# Estimates from a network trained on simulations (not calculations)

We ran ML-r²SCAN+rVV10 on CsNdTe2 (Fd-3m) and found that its static permittivity is 13.6.

When the LiMg2InSe4(1 1 1) surface (I-42m) is calculated with ML-r2SCAN meta-GGA, the ionization potential is 5.75 eV.

When melt-quenched amorphous Al–Zr–Ti–O (25.1 at.% Al, 9.4 at.% Zr, 3 at.% Ti and 62.5 at.% O) is calculated with ML-r²SCAN with HSE06's shift (remark: a learned potential made the glass; this method failed a lab check), the predicted Tauc gap is 4.48 eV.

We ran ML-HSE06 hybrid DFT on Rb2La3LuRe2O14 (Cmc2_1) and found that its predicted band gap is 3.18 eV.

We ran ML-HSE06 hybrid DFT on BaHf15O31 (P1) and found that its predicted band gap is 5.70 eV.

When neutral V(Zn) in Mg3ZnTe4 (P-43m) (Zn-rich growth conditions) is calculated with ML-r²SCAN+rVV10, the defect formation energy is 3.38 eV.

We ran an ML model of a dielectric-dependent hybrid+SOC on the YLuO3–Ba0.5Ca0.5Zr0.25Hf0.75O3 heterointerface (substrate: BaSn0.5Ti0.5O3(001)) (remark: this method failed a lab check) and found that its hole barrier from the first layer into the second is 0.96 eV.

When Mn and Ta on each other's sites in MnTaF6 (Fm-3m) (charge: 0) is calculated with ML-r²SCAN+U, the energy to exchange two nearby atoms is 2.26 eV.

We ran ML-r²SCAN+rVV10 with HSE06 band edges on the RbTbS2(0001)/AlP(100) heterointerface, coincidence cell 2 (remark: 4f levels left out) and found that its valence offset (film less substrate) is 1.73 eV.

We ran ML-r2SCAN meta-GGA on the crystalline Ti3Zn–Al2O3 interface (remark: a learned potential made the glass; this method failed a lab check) and found that its effective work function is 3.76 eV.

When melt-quenched amorphous SiSbTeSe (atomic ratio Si:Sb:Te:Se = 4:28:58:10) is calculated with ML-r²SCAN+rVV10 (remark: a learned potential made the glass), the formation energy is -0.02 eV/atom.

We ran ML-r2SCAN meta-GGA on Sc3ZnAl2 (P4/mmm) and found that its bulk modulus is 81 GPa.

When La3SnN (Pm-3m) is calculated with ML-r2SCAN meta-GGA, the predicted band gap is 0.00 eV.

When amorphous As28Si16Se34S22 is calculated with ML-r²SCAN+D3 (remark: a learned potential made the glass), the formation energy is -0.25 eV/atom.

When Ca2Ir4AlSi3 (P4mm) is calculated with ML-r2SCAN meta-GGA, the energy of formation is -0.97 eV per atom.

We ran ML-r2SCAN meta-GGA on Li on ZnTe(001) and found that its interface energy is -3.42 J/m².